Estimated by a model fitted to DFT

With ML-HSE06, we obtain for a Si atom occupying a Hf site next to an extra, interstitial C atom in monoclinic HfO2 (remark: shallow levels aren't counted) a ε(+1/0) − E_V of 3.29 eV.

Calculations on a nearest-neighbor pair of a hydrogen atom at an interstitial site and a Ni_B substitution in h-BN with ML-estimated HSE06 yield a fixed-charge binding energy (q = 0) of 2.82 eV.

Calculations on a Be atom occupying a B site paired with Nb on the B site in cubic BAs with surrogate HSE06 (remark: shallow levels aren't counted) yield a ε(0/-1) − E_V of 1.53 eV.

With ML-estimated HSE06, we obtain for Mn substituting for Ga adjacent to the Mn_Ga substitutional defect in wurtzite GaN (P63mc) a binding energy (positive if they attract) (between neutral defects) of 0.56 eV.

Calculations on the 1NN complex of substitutional Fe on the Sn site with the N_O substitutional defect in litharge-type SnO with ML-HSE06 (remark: shallow levels aren't counted) yield a (+1/0) level measured from the valence band maximum of 0.13 eV.

Calculations on S on the O site paired with a Sn_Zn substitution in wurtzite ZnO with estimated HSE06 yield a neutral complex dissociation energy of -0.01 eV.

With estimated HSE06, we obtain for an interstitial Fe atom as a nearest neighbour of an extra Mn atom between lattice sites in diamond cubic Si (Fd-3m) a Fermi-level-dependent binding energy at the conduction band's bottom of 0.57 eV.

With ML-HSE06, we obtain for the Sc-on-Ge substitution in the first coordination shell of substitutional S on the O site in quartz-type GeO2 (remark: shallow levels aren't counted) a transition level above valence band (+1/0) of 2.31 eV.

Calculations on the 1NN complex of the La-on-Hf substitution with the Be interstitial in HfZrO4 (Pc) (an ordered alloy) with ML-predicted HSE06 yield a complex binding energy, La_Hf(-1) + Be_i(-2) → La_Hf–Be_i(-3) of 0.3 eV.

Calculations on Mg replacing a Be atom beside Ga in place of one Be atom in wurtzite BeO (P63mc) with estimated HSE06 (remark: shallow levels aren't counted) yield a ε(-1/-3) referenced to the valence band edge of 8.86 eV.

Calculations on Mn at a site normally held by Ga next to a single Ti atom replacing In in InGaZnO4 (P2/m) (an ordered alloy) with ML-predicted HSE06 (remark: shallow levels aren't counted) yield a ε(+3/+2) referenced to the valence band edge of 0.14 eV.

Calculations on one Se atom in place of a host O atom in the first coordination shell of the Cu interstitial in MgO (Fm-3m) with estimated HSE06 (remark: shallow levels aren't counted) yield a transition level above valence band (+1/-1) of 5.72 eV.

Calculations on the As_In-Co_i complex in zinc-blende InP with ML-estimated HSE06 yield a binding energy (positive if they attract) (As_In(0) + Co_i(+1) → As_In–Co_i(+1)) of 0.55 eV.

Calculations on Mg substituting for C as a nearest neighbour of interstitial Cu in diamond with ML-estimated HSE06 yield a binding energy (positive if they attract) (Fermi level at the valence band's top) of 1.48 eV.

Calculations on the 1NN complex of the Si_Ga substitutional defect with a single As atom replacing Ga in monoclinic Ga2O3 with ML-estimated HSE06 (remark: shallow levels aren't counted) yield a location of ε(+3/+1) above the valence band edge of 2.55 eV.

With estimated HSE06, we obtain for one Br atom in place of a host O atom in the first coordination shell of the La-on-Al substitution in α-Al2O3 an energy lowering upon pairing, Br_O(+1) + La_Al(+1) → Br_O–La_Al(+2) of 0.55 eV.